Predictions of a model fitted to DFT for materials that may not exist (not simulated directly)

| Crystal | Space group | Case | Method | Remark | Result |
|---|---|---|---|---|---|
| Rb2AgNbS4 | P-1, #2 | - | ML-r²SCAN+rVV10 | - | average electron effective mass 3.5 m₀ |
| ordered Ge0.9Si0.1 | I-4m2, #119 | nitrogen replacing germanium (N(Ge)), optimal growth conditions for forming the defect | ML-r²SCAN with HSE06 band edges | further charges may be stable | defect formation energy E^f for a mid-gap Fermi level 3.63 eV |